Estimates from a network trained on simulations for materials that may not exist:

ML-r2SCAN+rVV10 gives a-Sb-Te-Ge (30 at.% Te and 14 at.% Ge, balance Sb) (remark: a learned potential made the glass) a ρ of 5.96 g/cc.
ML-r2SCAN+rVV10 gives amorphous gallium yttrium zirconium oxide (Y/(Ga+Y+Zr) = 0.28, Zr/(Ga+Y+Zr) = 0.12) (remark: a learned potential made the glass) a ρ of 5.23 g/cc.